Surrogate-model predictions

β-Ga2O3, complex formed by a H interstitial defect and Ti on the Ga site | estimated DFT-HSE06 | binding energy (positive if they attract) (Ti_Ga(0) + H_i(+1) → Ti_Ga–H_i(+1)) 0.02 eV